Nb4GaN2S in P-6m2 / ML-r2SCAN meta-GGA / ε2^inter(0.5 eV) 64
SrBiO(PO4) in P-6m2, no. 187, at 300 kelvin / ML-r2SCAN meta-GGA / ω at 90% κph accumulation 253 cm-1